Estimated by a model fitted to DFT

Task: estimate the ML-r2SCAN+rVV10 result for a platinum (100)/potassium hydride (100) stack (remark: this method failed a lab check: work of separation).
Answer: work of separation 1.82 J/m2

Task: estimate the ML-r2SCAN+rVV10 result for a dititanium nitride (111)/calcium hydride iodide (001) stack (remark: this method failed a lab check: work of separation).
Answer: work of separation 0.46 J/m2

Task: estimate the ML-r2SCAN+rVV10 result for a tungsten diphosphide (010)/niobium arsenide (103) stack.
Answer: work of separation 1.18 J/m2

Task: estimate the ML-r2SCAN+rVV10 result for R-3m RbLuSe2(10-14) on I-42d ZnSnSb2(110).
Answer: work of separation 0.46 J/m2

Q: What does ML-r2SCAN+rVV10 give for a diplatinum silicide (100)/KLaO2 (0001) stack (remark: this method failed a lab check: work of separation)?
A: The work of separation is 0.53 J/m2.

Task: estimate the ML-r2SCAN+rVV10 result for Fm-3m VH2(110) on Pnma LaYO3(100) (remark: this method failed a lab check: work of separation).
Answer: work of separation 1.82 J/m2

Q: What does ML-r2SCAN+rVV10 give for a trinickel phosphide (110)/CsS (101) stack (remark: this method failed a lab check: work of separation)?
A: The work of separation is 0.8 J/m2.

Q: What does ML-r2SCAN+rVV10 give for C2/m Ni3Sn4(100) on R-3m KNdS2(0001) (remark: this method failed a lab check: work of separation)?
A: The work of separation is 0.51 J/m2.

Task: estimate the ML-r2SCAN+rVV10 result for an aluminum (100)/YGe (010) stack.
Answer: work of separation 1.88 J/m2

Q: What does ML-r2SCAN+rVV10 give for I-42d ZnSnAs2(100) on R-3m LaCuO2(01-12)?
A: The work of separation is 0.84 J/m2.

Q: What does ML-r2SCAN+rVV10 give for FeB-structured titanium monosilicide (210) with a cobalt (0001) overlayer (remark: this method has passed no lab check, and failed one on pairs that react)?
A: The work of separation is 3.77 J/m2.

Task: estimate the ML-r2SCAN+rVV10 result for an Y2BiO2 (103)/barium metasilicate (001) stack (remark: this method failed a lab check: work of separation).
Answer: work of separation 1.07 J/m2

Task: estimate the ML-r2SCAN+rVV10 result for P63/mmc Ru2B3(10-12) on P63/mmc Zr2InN(0001).
Answer: work of separation 4.99 J/m2

Task: estimate the ML-r2SCAN+rVV10 result for MnP-structured palladium monosilicide (111) with a vanadium (110) overlayer (remark: this method has passed no lab check, and failed one on pairs that react).
Answer: work of separation 4.11 J/m2

Task: estimate the ML-r2SCAN+rVV10 result for a PdCu3 (110)/titanium diboride (0001) stack.
Answer: work of separation 4.81 J/m2

Task: estimate the ML-r2SCAN+rVV10 result for a nickel monoaluminide (110)/Ca3Ti2O7 (100) stack (remark: this method failed a lab check: work of separation).
Answer: work of separation 1.14 J/m2

Q: What does ML-r2SCAN+rVV10 give for zirconia (110) (polar orthorhombic hafnia type) with a scandium (0001) overlayer (remark: this method failed a lab check: a work of adhesion's change between two substrates)?
A: The work of separation is 2.38 J/m2.

Task: estimate the ML-r2SCAN+rVV10 result for a cobalt(II,III) oxide (100)/zinc monoantimonide (100) stack.
Answer: work of separation 2.19 J/m2

Task: estimate the ML-r2SCAN+rVV10 result for a CuAl (001)/titanium carbide (100) stack.
Answer: work of separation 2.23 J/m2

Task: estimate the ML-r2SCAN+rVV10 result for Fm-3m PtIn2(111) on Fm-3m TiC(100).
Answer: work of separation 1.32 J/m2

Q: What does ML-r2SCAN+rVV10 give for a rhodium monotelluride (10-11)/Ag3Sn (100) stack?
A: The work of separation is 1.74 J/m2.

Task: estimate the ML-r2SCAN+rVV10 result for a V8N (110)/cesium auride (100) stack (remark: this method failed a lab check: work of separation).
Answer: work of separation 1.76 J/m2

Q: What does ML-r2SCAN+rVV10 give for a ruthenium diboride (110)/PrPt2 (110) stack?
A: The work of separation is 3.51 J/m2.

Task: estimate the ML-r2SCAN+rVV10 result for a silver (100)/MgAl2Se4 (0001) stack (remark: this method failed a lab check: work of separation).
Answer: work of separation 0.46 J/m2